Machine-learning estimates, not calculations

{"formula": "cubic diamond (C)", "case": "1NN complex of a single Sn atom replacing C with Cl substituting for C", "xc": "estimated HSE06", "remark": "shallow levels aren't counted", "ε(+2/+1) measured down from the conduction band edge [eV]": 3.47}
{"formula": "monoclinic ZrO2", "case": "V_O defect with the Cu interstitial as its nearest neighbour", "xc": "ML-estimated HSE06", "remark": "shallow levels aren't counted", "energy of the +1/0 transition below the conduction band bottom [eV]": 0.59}
{"formula": "polar orthorhombic HfO2", "sg": "Pca21", "case": "Mo-on-Hf substitution as a nearest neighbour of Mg at a site normally held by Hf", "xc": "ML-estimated HSE06", "remark": "shallow levels aren't counted", "distance of the -3/-4 level below the conduction band [eV]": 0.59}